Estimates for ideal, clean interfaces

formula; method; remark; work of separation [J/m²]
Pm-3m Ti3AlC(111) on Pnma SrCaGe(100); surrogate r²SCAN+rVV10; this method failed a lab check: work of separation; 1.7
Pm-3m LuMg(100) on P-1 HfZrO4(001) [baddeleyite (001)]; surrogate r²SCAN+rVV10; this method failed a lab check: work of separation; 3.5